Surrogate-model predictions

Within ML-HSE06, O at an interstitial site directly beside interstitial Cu in HfO2 (space group Pca21) (remark: shallow levels aren't counted) is found to have a transition level above valence band (+3/+2) of 0.62 eV.